## amorphous B₀.₅₆Si₀.₂₁Al₀.₁₆P₀.₀₇O₁.₆₈
ML-r2SCAN with HSE06's shift results
remark: a learned potential made the glass; this method failed a lab check
predicted optical band gap (Tauc): 7.59 eV

## β-W, dilute Pd impurity
ML-DFT-r2SCAN results
ΔH_sol (elemental solute reference): 0.66 eV